Learned estimates of DFT results.

1. monolayer WSe2 on CuZn(110): ML-r2SCAN+rVV10 with HSE06 band edges (remark: this method failed a lab check) n-type Schottky barrier height 0.66 eV
2. antimonene monolayer on a Nb(110) electrode: ML-r2SCAN+rVV10 with HSE06 band edges (remark: this method failed a lab check) n-type Schottky barrier height 0.76 eV
3. InSe monolayer on a NiSi2(111) electrode: ML-r2SCAN+rVV10 with HSE06 band edges (remark: this method failed a lab check) n-type Schottky barrier height 0.48 eV
4. WSi2N4 monolayer on a Mo(100) electrode: ML-r2SCAN+rVV10 with HSE06 band edges (remark: this method failed a lab check) n-type Schottky barrier height 0.28 eV
5. Bi2Se3 monolayer on a Zn(10-10) electrode: ML-r2SCAN+rVV10 with HSE06 band edges (remark: this method failed a lab check) n-type Schottky barrier height -0.78 eV
6. monolayer arsenene on Co(10-10): ML-r2SCAN+rVV10 with HSE06 band edges (remark: this method failed a lab check) n-type Schottky barrier height 0.82 eV
7. MoTe2 monolayer on a HfTe2 electrode: ML-r2SCAN+rVV10 with HSE06 band edges (remark: this method failed a lab check) n-type Schottky barrier height 1.10 eV
8. GeSe monolayer on an In(101) electrode: ML-r2SCAN+rVV10 with HSE06 band edges (remark: this method failed a lab check) n-type Schottky barrier height 0.72 eV
9. PdSe2 monolayer on a Sb(0001) electrode: ML-r2SCAN+rVV10 with HSE06 band edges (remark: this method failed a lab check) n-type Schottky barrier height 0.77 eV
10. SnO monolayer on a PtTe2 electrode: ML-r2SCAN+rVV10 with HSE06 band edges (remark: this method failed a lab check) n-type Schottky barrier height 2.05 eV
11. phosphorene monolayer on an Os(10-10) electrode: ML-r2SCAN+rVV10 with HSE06 band edges (remark: this method failed a lab check) n-type Schottky barrier height 0.59 eV
12. SnSe2 monolayer on a NiAl(110) electrode: ML-r2SCAN+rVV10 with HSE06 band edges (remark: this method failed a lab check) n-type Schottky barrier height 0.36 eV